Estimates for ideal, clean interfaces

tetragonal MnIr(110) grown on rhombohedral Pd$_{20}$Te$_7$(11$\bar{2}$0) | ML-predicted r2SCAN+rVV10 | work of separation 3.25 J/m²
Ce(001)/Mo-terminated CuAl2-type Mo$_2$B(001) stack | ML-predicted r2SCAN+rVV10 (remark: this method has passed no lab check, and failed one on pairs that react) | work of separation 3.7 J/m²
P42/mnm RuO2(100) on P212121 BaSiO3(001) | ML-predicted r2SCAN+rVV10 (remark: this method failed a lab check: work of separation) | work of separation 1 J/m²
rhombohedral LiPb(10$\bar{1}$1) grown on cubic Fe(100) | ML-predicted r2SCAN+rVV10 | work of separation 2.22 J/m²
P-421c Pd4S(100) on P63/mmc MoSe2(0001) | ML-predicted r2SCAN+rVV10 (remark: this method failed a lab check: work of separation) | work of separation 1.16 J/m²
cubic Si(110) grown on rhombohedral InSe(0001) | ML-predicted r2SCAN+rVV10 | work of separation 0.56 J/m²
hexagonal Tl(10$\bar{1}$0) grown on rhombohedral Ni$_3$C(11$\bar{2}$3) | ML-predicted r2SCAN+rVV10 | work of separation 2.08 J/m²
orthorhombic SiSe$_2$(100) grown on tetragonal YPO$_4$(110) | ML-predicted r2SCAN+rVV10 | work of separation 0.26 J/m²
P21/c Pd7Se2(001) on P4/mbm V3B2(201) | ML-predicted r2SCAN+rVV10 | work of separation 3.82 J/m²
cubic Co$_2$FeAl(100) grown on orthorhombic BiInO$_3$(010) | ML-predicted r2SCAN+rVV10 (remark: this method failed a lab check: work of separation) | work of separation 2.01 J/m²
orthorhombic Cs$_2$P$_3$(001) grown on orthorhombic TcP$_3$(100) | ML-predicted r2SCAN+rVV10 | work of separation 0.39 J/m²
P-3m1 SrZn2P2(0001) on P213 OsSi(100) | ML-predicted r2SCAN+rVV10 | work of separation 2.3 J/m²
cubic Ni(111) grown on orthorhombic Ni$_3$B(001) | ML-predicted r2SCAN+rVV10 | work of separation 4.69 J/m²
cubic MgAu(110) grown on cubic HfMo$_2$(111) | ML-predicted r2SCAN+rVV10 | work of separation 3.13 J/m²
hexagonal NbB$_2$(0001) grown on monoclinic Nb$_6$C$_5$(11$\bar{1}$) | ML-predicted r2SCAN+rVV10 | work of separation 4.23 J/m²
Pt(001)/Ta-terminated TaN(10$\bar{1}$2) (tungsten carbide type) stack | ML-predicted r2SCAN+rVV10 (remark: this method has passed no lab check, and failed one on pairs that react) | work of separation 5.9 J/m²
hexagonal MnSb(10$\bar{1}$1) grown on cubic HfRu(100) | ML-predicted r2SCAN+rVV10 | work of separation 3.39 J/m²
Rh(111) on ZrC(001) (rock salt structure) | ML-predicted r2SCAN+rVV10 (remark: this method has passed no lab check, and failed one on pairs that react) | work of separation 3.66 J/m²
Pm-3m FeRh(110) on Pc Ag2ZnSiS4(010) | ML-predicted r2SCAN+rVV10 (remark: this method failed a lab check: work of separation) | work of separation 1.36 J/m²
cubic TiNiSn(110) grown on cubic ZnGa$_2$O$_4$(110) | ML-predicted r2SCAN+rVV10 | work of separation 2.47 J/m²
Fm-3m RbF(100) on Fm-3m Rb2O(111) | ML-predicted r2SCAN+rVV10 | work of separation 0.29 J/m²
cubic BaO(100) grown on monoclinic HfSe$_3$(101) | ML-predicted r2SCAN+rVV10 | work of separation 0.4 J/m²
tetragonal SnO$_2$(100) grown on orthorhombic LiC(011) | ML-predicted r2SCAN+rVV10 | work of separation 0.82 J/m²
cubic SrPd$_2$(110) grown on cubic Na$_2$O(110) | ML-predicted r2SCAN+rVV10 (remark: this method failed a lab check: work of separation) | work of separation 1.47 J/m²